These calculated values have been blurred a little, so none is exact

approximate HSE06 run on 3C-SiC, aluminum in place of one silicon atom paired with substitutional carbon on the silicon sublattice (remark: Al_Si(0) may not be converged) finished: charge-conserving binding energy for Al_Si(0) + C_Si(0) + h⁺ → Al_Si–C_Si(+1) = -0.29 eV
approximate HSE06 run on o-HfO2 in Pca21, complex of substitutional strontium on the hafnium sublattice and titanium substituting for hafnium finished: energy released by the reaction Sr_Hf(-2) + Ti_Hf(0) → Sr_Hf–Ti_Hf(-2) = 0.38 eV